Estimated by a model fitted to DFT

- Ta-terminated tungsten carbide-type TaN(10−11) covered by Pb(001): estimated r2SCAN+rVV10 (remark: this method has passed no lab check, and failed one on pairs that react) work of separation W_sep 2.23 J/m²
- RbF(100)/CsCl(100) interface: estimated r2SCAN+rVV10 work of separation W_sep 0.25 J/m²
- Pm-3m RbHgF3(100) on P-4m2 HgCdTe2(001) [zincblende (100)]: estimated r2SCAN+rVV10 work of separation W_sep 0.54 J/m²
- cubic ZnS(111)A/RbLaSe2(0001) interface: estimated r2SCAN+rVV10 work of separation W_sep 0.21 J/m²
- Im-3m Ir3Ge7(110) on Pm-3m AuZn(110): estimated r2SCAN+rVV10 work of separation W_sep 2.37 J/m²
- HfSiO4(100)/BP(110) interface: estimated r2SCAN+rVV10 work of separation W_sep 0.61 J/m²
- I4/m Nb5Se4(100) on Fm-3m Al(111): estimated r2SCAN+rVV10 work of separation W_sep 0.61 J/m²
- Im-3m Nb(110) on C2/m Sr2Ru3O10(100): estimated r2SCAN+rVV10 work of separation W_sep 3.98 J/m²
- Pt(111)/rhombohedral GeTe(11-20) interface: estimated r2SCAN+rVV10 (remark: this method failed a lab check: work of separation) work of separation W_sep 2.45 J/m²
- NaCl(100)/triclinic HfZrO4(101) [baddeleyite (-101)] interface: estimated r2SCAN+rVV10 work of separation W_sep 0.55 J/m²
- ThRh3(100)/ThSe(100) interface: estimated r2SCAN+rVV10 work of separation W_sep 4.05 J/m²
- WSi2(001) covered by Fe(110): estimated r2SCAN+rVV10 (remark: this method has passed no lab check, and failed one on pairs that react) work of separation W_sep 4.27 J/m²
- SrMoO4(001) covered by Cr(110): estimated r2SCAN+rVV10 (remark: this method failed a lab check: a work of adhesion's change between two substrates) work of separation W_sep 1.52 J/m²
- V3Sb(110)/Ba2CaWO6(112) interface: estimated r2SCAN+rVV10 (remark: this method failed a lab check: work of separation) work of separation W_sep 2.5 J/m²
- Li2O(111) covered by Ca(111): estimated r2SCAN+rVV10 (remark: this method failed a lab check: a work of adhesion's change between two substrates) work of separation W_sep 0.36 J/m²
- CaSb2O6(10-11)/Ga2Te5(100) interface: estimated r2SCAN+rVV10 work of separation W_sep 0.38 J/m²